Predictions of a model fitted to DFT for materials that may not exist (not simulated directly)

Sr2CaSn3O9 in R3c, no. 161 by ML-HSE06 (remark: without LO-TO splitting) → top optical phonon 771 cm-1